Approximate values from a learned model

* Si/Si0.21875Ge0.6875Sn0.09375 heterojunction, strained to Si0.5Ge0.5 (001): ML-HSE06 + SOC (remark: this method failed a lab check) hole barrier from the first layer into the second -0.79 eV
* Sr2Al2O5 (P21/c), (001) surface: ML-r²SCAN ionization energy 5.07 eV
* Ba (110) on top of B-terminated TiB2 (0001): ML-r2SCAN+rVV10 (remark: this method failed a lab check) work of separation 3.16 J/m²
* tetragonal Be2N2Sr (I4/mcm, #140), Sr-site Li: ML-DD-RSH-CAM (remark: further charges may be stable) transition level above valence band (0/-1) 0.93 eV
* non-crystalline Si-Zr-O-N (cation ratio Si:Zr = 54:46, N/(N+O) = 0.23): ML-r²SCAN (remark: a learned potential made the glass) static dielectric constant 12.5
* cubic ordered Al0.125Ga0.875Sb (F-43m, #216), H interstitial: an ML model of the study of a defect (r2SCAN+rVV10, against HSE06's band edges) (remark: further charges may be stable) defect's formation energy in mid-gap, under the growth that favours it 1.94 eV
* triclinic AsCdIrNNb5 (P-1, #2), (02-3) slab: ML-r²SCAN work function 4.07 eV
* hexagonal Cl3La3O6U (P63/m, #176), U interstitial, in the growth that favours it most: ML-r2SCAN with HSE06 band edges (remark: further charges may be stable) formation energy with Fermi level in mid gap 1.42 eV
* Pb (111) on top of C-terminated Ti3AlC (111): ML-r2SCAN+rVV10 (remark: this method failed a lab check) work of separation 1.73 J/m²
* orthorhombic AgAl4IrPd (Cmmm, #65): ML-GGA-PBEsol phonon-limited resistivity at 300 K 10.8 μΩ cm
* ZnAsO3 (Cccm): ML-r²SCAN electronic permittivity 3.44
* ZrC (100)/ZrS3 monolayer: ML-r2SCAN+rVV10 unrelaxed work of separation 0.58 J/m²
* cubic Au8Cu2InU4Zn (Fm-3m, #225): ML-r²SCAN plasma frequency 3.11 eV
* Ir(001) on Na2O(110) (antifluorite structure): ML-r2SCAN+rVV10 with HSE06 band edges electron barrier 0.96 eV
* orthorhombic Cu3MgSr3 (Imm2, #44): ML-r2SCAN, from the Fermi surface mean plasma frequency 3.59 eV
* cubic In8Pd7 (Pm-3m, #221): ML-r²SCAN estimated band gap 0.00 eV
* La4Ge2I3 (P-3m1), (01-12) surface: ML-r2SCAN+rVV10 work function 3.39 eV
* Zr3Au/AlGaN2 (0001) contact: ML-r²SCAN interface energy -0.39 J/m²
* orthorhombic ordered Ba0.75Sr0.25O (Cmmm, #65), Sr-site La: ML-r2SCAN with HSE06 band edges (remark: further charges may be stable) transition level above valence band (+1/0) 3.38 eV
* non-crystalline Ti-Ba-Si-Nb-O-N (cation ratio Ti:Ba:Si:Nb = 48:28:17:7, N/(N+O) = 0.35): ML-r2SCAN+rVV10 (remark: a learned potential made the glass) density 4.42 g/cm³
* cubic C6H8N4O6Se2 (I-43m, #217): ML-r2SCAN+rVV10 electron effective mass 4.9 electron masses
* interface between Au3Ti and a-Al2O3, interfacial oxygen 7 nm⁻²: ML-r²SCAN (remark: a learned potential made the glass) unrelaxed work of separation 3.16 J/m²
* non-crystalline Al-B-O-N (cation ratio Al:B = 74:26, N/(N+O) = 0.62): ML-r2SCAN with HSE06's shift (remark: a learned potential made the glass; this method failed a lab check) estimated Tauc gap 4.46 eV
* GaSi18As6 (P-31m): ML-r2SCAN, quasi-harmonic to first order mean linear thermal expansion at 300 K by r2SCAN 8.7 10⁻⁶/K